Machine-learning estimates, not calculations

| Compound | Functional | Remark | Result |
|---|---|---|---|
| Pm-3m VIr3(100) grown on I4_1/a CaWO4(101) | estimated r²SCAN+rVV10 | this method failed a lab check: work of separation | work of separation per unit area 1.13 J/m² |
| Pnma IrGe(101) grown on P4_2/mnm MoO2(001) | estimated r²SCAN+rVV10 | - | work of separation per unit area 1.5 J/m² |
| Cmcm NiB(010) on I-42m Cu2CdSnTe4(101) | estimated r²SCAN+rVV10 | this method failed a lab check: work of separation | work of separation per unit area 1.39 J/m² |
| P-6m2 NbN(10-11) grown on P2_1/m PbTi3O7(100) | estimated r²SCAN+rVV10 | this method failed a lab check: work of separation | work of separation per unit area 2.15 J/m² |
| P63/m LaBr3(10-10) on F-43m CdTe(111)B | estimated r²SCAN+rVV10 | - | work of separation per unit area 0.26 J/m² |
| Pm-3m NbIr3(110) grown on Fm-3m Pt(110) | estimated r²SCAN+rVV10 | - | work of separation per unit area 6.74 J/m² |
| Pnma PdSi(011) grown on Pnma Ni2Ge(100) | estimated r²SCAN+rVV10 | - | work of separation per unit area 2.5 J/m² |
| Pnma Bi2S3(100) grown on C2/m MgV2O6(001) | estimated r²SCAN+rVV10 | - | work of separation per unit area 0.33 J/m² |
| R-3c Ga2O3(0001) grown on P6_3/mmc MoS2(0001) | estimated r²SCAN+rVV10 | - | work of separation per unit area 0.46 J/m² |
| Fm-3m Pb(100) grown on F-43m GaN(110) | estimated r²SCAN+rVV10 | this method failed a lab check: work of separation | work of separation per unit area 0.93 J/m² |
| P-6m2 WC(10-11) on Pbam Ru5Si3(110) | estimated r²SCAN+rVV10 | - | work of separation per unit area 5.02 J/m² |
| P4/nmm TmOI(001) grown on R-3m CuGaO2(01-12) | estimated r²SCAN+rVV10 | - | work of separation per unit area 0.31 J/m² |
| P63/mmc La(0001) on Cmcm NbB(010) | estimated r²SCAN+rVV10 | - | work of separation per unit area 3.06 J/m² |
| Pm-3m ScPt3(111) grown on Pm-3m FeCo(110) | estimated r²SCAN+rVV10 | - | work of separation per unit area 3.84 J/m² |
| F-43m YPtSb(110) grown on P6_3/mmc BN(0001) | estimated r²SCAN+rVV10 | - | work of separation per unit area 0.38 J/m² |
| P4/nmm InBi(102) grown on Cm ScAl3N4(010) [wurtzite (11-20)] | estimated r²SCAN+rVV10 | this method failed a lab check: work of separation | work of separation per unit area 0.84 J/m² |
| P63/mmc Hf(0001) on Cmcm Zr3AlN(010) | estimated r²SCAN+rVV10 | - | work of separation per unit area 3.59 J/m² |
| Ag(111)/Ti-terminated Ti3SiC2(0001) stack | estimated r²SCAN+rVV10 | this method has passed no lab check, and failed one on pairs that react | interface separation energy 3.31 J/m² |
| I4/mmm Gd2BiO2(101) grown on R-3c Ga2O3(01-12) | estimated r²SCAN+rVV10 | this method failed a lab check: work of separation | work of separation per unit area 1.81 J/m² |
| I4/mmm XeF2(101) on P4/nmm LaSF(101) | estimated r²SCAN+rVV10 | - | work of separation per unit area 1.09 J/m² |
| Pm-3m ErMg(100) grown on Fm-3m PaAs(100) | estimated r²SCAN+rVV10 | - | work of separation per unit area 2.27 J/m² |
| I4mm Pb2ZrTiO6(110) [perovskite (100)] grown on Fm-3m LiF(100) | estimated r²SCAN+rVV10 | - | work of separation per unit area 1.19 J/m² |
| R3m NiS(11-20) grown on Fm-3m Pd(110) | estimated r²SCAN+rVV10 | - | work of separation per unit area 2.3 J/m² |
| Fm-3m Th(111) grown on P3_121 IrGe4(0001) | estimated r²SCAN+rVV10 | - | work of separation per unit area 3.15 J/m² |
| CuZn(110)/OsO2(101) stack | estimated r²SCAN+rVV10 | this method has passed no lab check, and failed one on pairs that react | interface separation energy 1.89 J/m² |
| I4/mmm Ba2ZrS4(001) grown on Pm-3m CsPbF3(110) | estimated r²SCAN+rVV10 | - | work of separation per unit area 0.43 J/m² |
| V(110)/Li3PO4(010) stack | estimated r²SCAN+rVV10 | this method failed a lab check: a work of adhesion's change between two substrates | interface separation energy 0.97 J/m² |
| Pa-3 CuS2(100) grown on Fm-3m Co(100) | estimated r²SCAN+rVV10 | - | work of separation per unit area 2.53 J/m² |
| Fm-3m Mg2Si(110) grown on P2/c YTaO4(001) | estimated r²SCAN+rVV10 | - | work of separation per unit area 1.1 J/m² |
| P-31c Ti3O(10-10) grown on Fd-3m ZrW2(111) | estimated r²SCAN+rVV10 | - | work of separation per unit area 4.92 J/m² |
| Pm-3m VIr3(110) grown on F-43m NiMnSb(100) | estimated r²SCAN+rVV10 | - | work of separation per unit area 4.46 J/m² |
| I4/mcm Zr2Ni(110) grown on P4_2/nmc HfO2(100) | estimated r²SCAN+rVV10 | this method failed a lab check: work of separation | work of separation per unit area 2.28 J/m² |